Estimates for ideal, clean interfaces

estimated r2SCAN+rVV10 gives HfTe5 (010) deposited on Gd2BiO2 (101) a work of separation of 1.01 J/m^2.